Estimates for ideal, clean interfaces

Within surrogate r2SCAN+rVV10, the strontium pyrotantalate (010) (Cmcm)/BST50(100) (I4mm) [perovskite (110)] interface is found to have a work of separation of 0.99 J/m². the NbAu2(10-11) (P6/mmm)/thallium bismuth sulfide (0001) (R-3m) interface was studied in surrogate r2SCAN+rVV10 (remark: this method failed a lab check: work of separation), where its work of separation equals 0.79 J/m². the distrontium germanide (001) (Pnma)/AlGaN2(010) (Pmc21) [wurtzite (10-10)] interface was studied in surrogate r2SCAN+rVV10, where its work of separation equals 1.44 J/m². Within surrogate r2SCAN+rVV10, the chromium tetraboride (101) (Pnnm)/LaPt2(110) (Fd-3m) interface is found to have a work of separation of 3.04 J/m². the TiRu(100) (Pm-3m)/SRO(010) (Pnma) interface was studied in surrogate r2SCAN+rVV10, where its work of separation equals 5.73 J/m². the titanium nitride (100) (Fm-3m)/Ti2AlC(0001) (P63/mmc) interface was studied in surrogate r2SCAN+rVV10, where its work of separation equals 3.05 J/m². Within surrogate r2SCAN+rVV10, the cadmium(0001)–MgB-terminated magnesium diboride (10−14) (aluminium diboride structure) interface (remark: this method has passed no lab check, and failed one on pairs that react) is found to have a work of separation of 1.38 J/m². the sodium(110)–dimolybdenum nitride (101) (anti-anatase structure) interface was studied in surrogate r2SCAN+rVV10 (remark: this method has passed no lab check, and failed one on pairs that react), where its work of separation equals 1.48 J/m². Fm-3m Ni(100) on Pnma MoGe2(001) was studied in surrogate r2SCAN+rVV10, where its work of separation equals 3.85 J/m². Within surrogate r2SCAN+rVV10, the beryllium sulfide (110) (F-43m)/germanium monosulfide (001) (Pnma) interface is found to have a work of separation of 0.28 J/m². the Cu3Al(100) (Pmmn)/Ca4As2O(101) (I4/mmm) interface was studied in surrogate r2SCAN+rVV10 (remark: this method failed a lab check: work of separation), where its work of separation equals 1.34 J/m². the TaMoN(001) (P4/nmm)/barium tungstate (001) (I41/a) interface was studied in surrogate r2SCAN+rVV10 (remark: this method failed a lab check: work of separation), where its work of separation equals 1.05 J/m².